ML estimates for real and hypothetical materials (not simulated directly)

* EuTmO2F2 (space group P4cc, tetragonal): ML-r²SCAN (remark: without LO-TO splitting) top zone-centre optical mode 565 cm⁻¹
* RbZrSnF7 (space group Pmna, orthorhombic): ML-r²SCAN effective mass of holes 6.0 m_0
* SePd (space group R-3m, rhombohedral), (10-14) face: ML-r²SCAN Ead of S using r²SCAN 0.01 eV
* fcc Au, dilute Sc impurity: ML-r²SCAN dissolution energy from the elemental solute -2.52 eV
* Ba2SiSe4 (space group P21/m), Al on Si's site: ML-r²SCAN+rVV10 with HSE06 band edges (remark: further charges may be stable) E(0/-) - E_VBM 0.76 eV
* Na4Li7Cu3SnSe9 (space group C2221, orthorhombic): ML-r²SCAN B0 36.0 GPa
* Rh(111) bonded to baddeleyite-type ZrO2(111): ML-r²SCAN+rVV10 with HSE06 band edges n-type Schottky barrier 1.85 eV
* Sn(100)–ZrS3 monolayer interface: ML-r²SCAN+rVV10 unrelaxed work of adhesion 0.36 J/m^2
* Sr5Rh2Sb (space group I4/mcm, tetragonal): ML-r²SCAN B0 34.1 GPa
* Sm3AlS6 (space group Cmc21, orthorhombic): ML-r²SCAN+rVV10 static relative permittivity 12.5
* Mo(TaO4)F (space group C2/c, monoclinic): ML-r²SCAN+U formation enthalpy -2.70 eV per atom
* Ag2BaGeTe4 (space group I-42m, tetragonal), (001) face: ML-r²SCAN ionization potential 5.05 eV